ML estimates for possibly hypothetical materials.

* amorphous As34Ge8Se52S6: an ML model of a learned potential mass density 4.05 g/cm3
* amorphous Ge–Si–Te (5 at.% Ge, 18 at.% Si and 77 at.% Te): an ML model of a learned potential mass density 4.84 g/cm3
* amorphous As–S (27 at.% As and 73 at.% S): an ML model of a learned potential mass density 2.63 g/cm3
* amorphous TaAlMgSiOx (Ta:Al:Mg:Si = 40:27:23:10): an ML model of a learned potential mass density 5.19 g/cm3
* amorphous SiAlYOx (Si:Al:Y = 56:39:5): an ML model of a learned potential mass density 2.54 g/cm3
* amorphous GeS (atomic ratio Ge:S = 50:50): an ML model of a learned potential mass density 3.61 g/cm3
* amorphous Si-Ta-Ti-O-N (cation ratio Si:Ta:Ti = 72:14:14, N/(N+O) = 0.36): an ML model of a learned potential mass density 3.57 g/cm3
* amorphous Ga-Al-O-N (cation ratio Ga:Al = 79:21, N/(N+O) = 0.1): an ML model of a learned potential mass density 4.06 g/cm3
* amorphous La63Si28Y9 oxide: an ML model of a learned potential mass density 5.29 g/cm3
* amorphous Si-Sr-O-N (cation ratio Si:Sr = 79:21, N/(N+O) = 0.37): an ML model of a learned potential mass density 3.07 g/cm3
* Si–Ti–O glass (29.7 at.% Si, 3.7 at.% Ti and 66.7 at.% O): an ML model of a learned potential mass density 2.23 g/cm3
* amorphous SiAlTaOx (Si:Al:Ta = 52:40:8): an ML model of a learned potential mass density 2.83 g/cm3